LaScO3/K0.5Ag0.5Ta0.75Sb0.25O3 on K0.5Ag0.5NbO3(001); an ML model of a dielectric-dependent hybrid+SOC (remark: this method failed a lab check); hole barrier from the first layer into the second 0.04 eV